Rough figures, taken from calculations and perturbed at random.

Result for the Zr(La)–Sr(La) center in hexagonal La2O3 (P-3m1, #164) (remark: the host may rearrange around Sr_La–Zr_La(-1); a level of Zr_La(0) may be missing), approximate DFT-HSE06 level, binding energy of the complex (isolated defects minus complex) for Sr(La)¹⁻ + Zr(La)⁰ ⇌ (Sr(La)–Zr(La))¹⁻: -0.4 eV.
The short answer is that the approximate DFT-r2SCAN E_seg at the most stable site for F dissolved in Co at 700 K is -1.9 eV.
The entry for the Li interstitial at the interface between GaP and the Si(001) substrate (0.84×10¹⁴ cm⁻²) records the approximate DFT-r2SCAN dopant energy at the interface relative to that in bulk GaP as -0.35 eV.
The upper bound for the barrier height of long-range 3-D migration that approximate DFT-r2SCAN assigns to Co(i) migration in GaN (q = +2, unpaired electrons: 3) is about 1.7 eV.
Question: For migration of the Zn(Mo)–V(Mo) pair in Mo, what is the energy of vacancy formation in approximate DFT-r2SCAN? Answer: 3.02 eV.
This section concerns the N(O)–In(Ga) center in beta-Ga2O3 (C2/m, #12), whose binding energy of the complex (isolated defects minus complex) for In(Ga)⁰ + N(O)¹⁻ ⇌ (In(Ga)–N(O))¹⁻ in approximate DFT-HSE06 is -0.11 eV.
With exchange and correlation described by approximate r2SCAN+rVV10 with HSE06 band edges, the valence band offset ΔEv (positive if lower in PtSSe) for PtSSe on SnSb2Te4 (remark: this method failed a lab check: barrier for holes) is about 0.60 eV.
Our approximate DFT-HSE06 estimate of the migration barrier in the (0 0 1) plane for Pd(i) migration in AlN (q = 0) is about 1.40 eV.
Next is the V(B)–C(B) center in c-BN, where approximate DFT-HSE06 puts the binding energy of the complex (isolated defects minus complex) for C(B)¹⁺ + V(B)¹⁻ ⇌ (C(B)–V(B))⁰ at about 1.53 eV.
